Estimates, from a fitted model

For each compound: ML-estimated electrical resistivity [μΩ cm]; ML-estimated Debye temperature Θ_D [K]; ML-estimated formation enthalpy per atom [eV per atom]
TaPtTe5 48.5 170 -0.35
PrMn2B2C 180 510 -0.46
Y0.94Ho0.06 82 230 -0.08
hexagonal VReGe3 [P63/mmc] 106 400 -0.18
KMo2.9Sn0.1S3 115 240 -0.88
V0.75Ti2.25Fe4 100 470 -0.26
CeAg3Ni 48.4 200 -0.15
PrCo4In12 87 260 -0.19
Y0.4Pr0.6B2Rh2C 65 370 -0.59
CuFe2Se4 426 230 -0.37
hexagonal Cu0.27Na1.53Mo6Se6 [P63/m] 122 210 -0.64
Ti5Sb8 106 310 -0.55
EuNi 58 180 -0.21
Dy6NiTe2 201 190 -0.86
Na1.9Eu0.1ScPb 197 200 -0.38
Hf4Pt2O 292 200 -1.53